Within ML-r2SCAN with HSE06 band edges, Nb6C5 deposited on BeTe (001) (remark: this method failed a lab check) is found to have a barrier height ΦBn of 1.79 eV.

VAu2 deposited on BAs (001) was studied in ML-r2SCAN with HSE06 band edges (remark: this method failed a lab check), where its barrier height ΦBn equals 1.30 eV.

Within ML-r2SCAN with HSE06 band edges, Au2Bi deposited on AlP (110) (remark: this method failed a lab check) is found to have a barrier height ΦBn of 1.01 eV.

Within ML-r2SCAN with HSE06 band edges, Ag on 3C-SiC(001) (remark: this method failed a lab check) is found to have a barrier height ΦBn of 0.50 eV.

MoB deposited on AlSb (001) was studied in ML-r2SCAN with HSE06 band edges (remark: this method failed a lab check), where its barrier height ΦBn equals 0.99 eV.

V2AlC deposited on c-BN (110) was studied in ML-r2SCAN with HSE06 band edges (remark: this method failed a lab check), where its barrier height ΦBn equals 3.11 eV.

Ti3SiC2 deposited on AlP (001) was studied in ML-r2SCAN with HSE06 band edges (remark: this method failed a lab check), where its barrier height ΦBn equals 0.40 eV.

Within ML-r2SCAN with HSE06 band edges, YIr deposited on Si (110) (remark: this method failed a lab check) is found to have a barrier height ΦBn of 0.41 eV.

Ga on 6H-SiC(000-1) was studied in ML-r2SCAN with HSE06 band edges (remark: this method failed a lab check), where its barrier height ΦBn equals 2.18 eV.

MoSi2 on c-BN(001) was studied in ML-r2SCAN with HSE06 band edges (remark: this method failed a lab check), where its barrier height ΦBn equals 3.02 eV.

Zr2Ag deposited on GaN (000-1) was studied in ML-r2SCAN with HSE06 band edges (remark: this method failed a lab check), where its barrier height ΦBn equals 0.26 eV.

RuGa on InAs(001) was studied in ML-r2SCAN with HSE06 band edges (remark: this method failed a lab check), where its barrier height ΦBn equals -0.34 eV.